Estimated by a model fitted to DFT

* indium phosphide [F4̄3m], interstitial Ru diffusion, zinc-blende, q = +4: surrogate r2SCAN migration barrier 1.96 eV
* C [Fd-3m], Zn migration by the interstitial mechanism, diamond-cubic, charge +2: ML-predicted HSE06 migration barrier 1.34 eV
* hafnium oxide [Pca2₁], interstitial Fe diffusion, polar orthorhombic, q = +3: ML-estimated r2SCAN migration barrier 2.94 eV
* diamond cubic silicon [Fd3̄m], defect pair of Cl on a lattice site and a Fe interstitial: ML-predicted HSE06 pairing energy (neutral pair from neutral constituents, isolated defects minus complex) 1.17 eV